double perovskite IrCoLa₂O₆, neutral O vacancy defect (Vac_O), oxygen-rich environment
functional: ML-DFT-r2SCAN
formation energy: 3.84 eV

beryllium in aluminum at 800 K
functional: ML-DFT-r2SCAN
free energy of segregation to grain boundaries: -0.37 eV

AgRhDy₂ in Fm-3m
functional: ML-DFT-r2SCAN
bulk modulus: 97 GPa

Ce₂O₉P₂ in Cmce
functional: ML-DFT-r2SCAN
hole mass: 3.7 m_e

Cu₈Hf₇GeF₄₈ in C2/m
functional: ML-r2SCAN and HSE06
static dielectric constant: 7.1

Sn₂Lu₅YLaAs in I4/mcm
functional: ML-DFT-r2SCAN
shear modulus: 39.2 GPa

(1 0 3)-oriented Co₂LaGe₂ surface in I4/mmm
functional: ML-RPBE
adsorption energy of C by RPBE: 2.81 eV

interface between Mo (110) and bixbyite-type In₂O₃ (110)
functional: ML-r2SCAN+rVV10 with HSE06 band edges
electron barrier: -0.58 eV

Zr₃YN₄ in Cmmm
functional: ML-DFT-r2SCAN
phonon-limited resistivity at 300 K: 16.8 μΩ cm

MnPt6Sb in P4/mmm, neutral Mn vacancy, Mn-rich
functional: ML-DFT-PBEsol
formation energy: 1.98 eV

InAgTeS in Cc, Zr incorporated on the In sublattice (Zr_In)
functional: ML-DFT-HSE06
remark: further charges may be stable
transition level above valence band (+1/0): 1.16 eV

β-Al₀.₇₅In₀.₅Ga₀.₇₅O₃/β-AlₓIn₁₋ₓGaO₃ (x = 0.75) heterojunction, coherently strained to (010)-oriented β-Al₁.₂₅In₀.₂₅Ga₀.₅O₃
functional: an ML model of a dielectric-dependent hybrid with spin–orbit coupling
remark: this method failed a lab check
electron barrier from the first layer into the second: 0.61 eV

NaKHF in R3m
functional: ML-DFT-r2SCAN
formation energy: -1.59 eV/atom

In₀.₀₆₂₅Al₀.₅₆₂₅Ga₀.₃₇₅As/Ge heterojunction, coherently strained to (001)-oriented GaAs
functional: ML-HSE06 with spin–orbit coupling
remark: this method failed a lab check
electron barrier from the first layer into the second: -0.27 eV

PtH₆Hf₂O₉ in Fm-3m, O vacancy defect (Vac_O)
functional: ML-r2SCAN with HSE06 band edges
remark: further charges may be stable
transition level above valence band (+1/0): 1.92 eV

(2 1 1)-oriented Sn₃Ta₅ surface in I4/mcm
functional: ML-RPBE
adsorption energy of O by RPBE: -2.52 eV

ScRh2In in C2
functional: ML-DFT-r2SCAN
plasma frequency: 2.19 eV

(0 1 0)-oriented AuRh₂Cd₂Mg₅Tb₈ surface in Cm
functional: ML-RPBE
adsorption energy of OH by RPBE: -2.26 eV

amorphous Al87La11Ti2 oxide
functional: ML-r2SCAN+rVV10
remark: a learned potential made the glass
density: 3.66 g/cm³

(1 0 0)-oriented Ga₃Ag₇Li₂ surface in I4/mmm
functional: ML-DFT-r2SCAN
adsorption energy of H2O by r2SCAN: -0.59 eV

La₂Ba₃N₄ in C2/m
functional: ML-DFT-HSE06
estimated band gap: 0.48 eV

BaGe6 on AlGaN2(10-10)
functional: ML-r2SCAN with HSE06 band edges
remark: this method failed a lab check
electron barrier: 1.55 eV

interface between Sc (0001) and MgSiN₂ (100)
functional: ML-r2SCAN+rVV10 with HSE06 band edges
electron barrier: 2.38 eV

MgSrBaH₄Cl₂ in I4mm
functional: ML-DFT-r2SCAN
shear modulus: 25.1 GPa